Approximate values from a learned model for known or invented materials (not simulated directly):

Ba3Zr3TeIr2O15 [C2/m, monoclinic] / ML-r2SCAN meta-GGA / IR intensity of the most intense mode 3818 km/mol